{"formula": "Al5PtRh", "sg": "P4/mmm", "xc": "ML-r2SCAN meta-GGA", "elastic modulus c12 [GPa]": 74}
{"formula": "ordered BaMg0.5Zn1.5Fe", "sg": "Cm", "xc": "ML-r2SCAN meta-GGA", "spectral position of the reflectivity minimum [nm]": 500}
{"formula": "AuCrSe4", "sg": "P2/m", "xc": "ML-r2SCAN meta-GGA", "logarithmic volume derivative of the magnetic moment": 0.3}
{"formula": "AgS2ScSe2Sn", "sg": "Imm2", "xc": "ML-r²SCAN shifted to the HSE06 gap", "α_direct at λ = 589 nm [per μm]": 10}
{"formula": "CaCo6Ga6", "sg": "Immm", "xc": "ML-r2SCAN meta-GGA", "reflectance at 550 nm [%]": 54}
{"formula": "ordered RuAs1.5P0.5", "sg": "Pm", "xc": "ML-r2SCAN meta-GGA", "elastic modulus c66 [GPa]": 152}
{"formula": "CsScTe3Zn", "sg": "C2/m", "xc": "ML-r²SCAN and r²SCAN+rVV10", "electronic dipole polarizability [Å³ per formula unit]": 33}
{"formula": "Ca5O15Ta4", "sg": "P-3c1", "xc": "ML-r2SCAN meta-GGA", "conduction-band effective mass parallel to the ab plane [m_e]": 1.5}